About these data: all values are estimated by a machine-learned model of the named method and are neither calculated nor measured. Some random noise has been added.

Using ML-estimated r2SCAN, we find that the work of adhesion (energy per area to part the interface into relaxed surfaces, leaving the impurity where the energy is lower) for an overlayer of Sn(100) on ZrSiO4(101) (zircon structure) with 0.85 ML of B at the buried interface (remark: not checked against measurements) is 0.6 J/m².
Modelling an overlayer of In(101) on SrMoO3(110) (cubic perovskite structure) with 2/3 ML of F at the buried interface (remark: this method has passed no lab check, and failed one on pairs that react) with ML-estimated r2SCAN+rVV10, one finds that the relaxed interfacial work of separation is 0.64 J/m².
Using ML-estimated r2SCAN, we find that the relaxed film-substrate work of separation for Hf-ended aluminium diboride-type HfB2(0001) coated with Pb(111), with 10.5 atoms of Cl per square nanometre at the boundary (remark: not checked against measurements) is about 0.0 J/m2.
The ML-estimated r2SCAN+rVV10 data give the relaxed film-substrate work of separation for the Sn(100)-on-C-ended tungsten carbide-type WC(0001) interface carrying 10.3 atoms of Si per square nanometre (remark: this method has passed no lab check, and failed one on pairs that react) as 1.28 J/m2.
The ML-estimated r2SCAN+rVV10 functional places the relaxed work of separation (cost per unit area of detaching the film, with the impurity on the more favourable face) for Ni(001) on TiN(001) (rock salt structure) with 12.4 atoms/nm² of B where the two meet (remark: this method has passed no lab check, and failed one on pairs that react) at 2.77 J/m2.
Entry for Ag(111) deposited over 2.5 atoms of S per square nanometre on MnP-type NiGe(111) (remark: not checked against measurements): ML-estimated r2SCAN film-substrate work of separation (including relaxation, with the impurity remaining on the surface where it is more stable) = 0.75 J/m².
At the ML-estimated r2SCAN+rVV10 level, the relaxed work of separation (cost per unit area of detaching the film, with the impurity on the more favourable face) for a film of NiAl(110) on B-ended YB2(0001) (aluminium diboride structure) with 0.44 ML of Cr at the interface (remark: this method has passed no lab check, and failed one on pairs that react) is about 3.2 J/m².
Property: relaxed work of separation (impurity left on the energetically preferred surface); system: Au(111) deposited over 0.18 ML of F on Sr-ended SrHfO3(101) (orthorhombic perovskite structure) (remark: not checked against measurements); ML-estimated r2SCAN value: 0.47 J/m².
Q: What is the ML-estimated r2SCAN work of separation (relaxed separated slabs minus the joined interface, per unit area, with the impurity on its preferred side) for TiSi(001) (FeB structure) coated with In(101), with Mn impurities at 1.4e15 cm⁻² at the boundary (remark: not checked against measurements)? A: 2.80 J/m².
